Compound	Method	Remark	Work per unit area to separate the interface into two free surfaces [J/m2]
tetragonal ZnF2(110) with a tetragonal Zr2Si(101) overlayer	ML-r2SCAN+rVV10	this method failed a lab check	1.7
orthorhombic LaBO3(100) with a rhombohedral RbDyO2(10-14) overlayer, fit 2	ML-r2SCAN+rVV10	this method failed a lab check	1.0
orthorhombic LaRh(010) with a cubic V3Sb(100) overlayer, fit 2	ML-r2SCAN+rVV10	this method failed a lab check	2.5
cubic antiperovskite Sr3BiN(100) with a lorándite TlAsS2(001) overlayer	ML-r2SCAN+rVV10	this method failed a lab check	1.3
rhombohedral TlBiS2(10-14) with a hexagonal SrP(10-10) overlayer	ML-r2SCAN+rVV10	this method failed a lab check	1.1
tetragonal BaTiO3(110) with a rhombohedral RbSmS2(0001) overlayer, fit 2	ML-r2SCAN+rVV10	this method failed a lab check	0.3
zircon-type HfSiO4(100) with a cubic ZnS(110) overlayer	ML-r2SCAN+rVV10	this method failed a lab check	0.7
I4/mmm MoSi2(001) on Fm-3m La(111), fit 3	ML-r2SCAN+rVV10	this method failed a lab check	3.4
orthorhombic PtO2(110) with a tetragonal TlInTe2(100) overlayer	ML-r2SCAN+rVV10	this method failed a lab check	1.5
orthorhombic YFeO3(100) with a monoclinic Lu2SiO5(10-1) overlayer	ML-r2SCAN+rVV10	this method failed a lab check	1.9
tetragonal Si3Ge(110) [diamond structure (100)] with a rhombohedral Pt2Te3(0001) overlayer	ML-r2SCAN+rVV10	this method failed a lab check	0.9
rhombohedral As(0001) with a body-centered cubic W(100) overlayer	ML-r2SCAN+rVV10	this method failed a lab check	3.5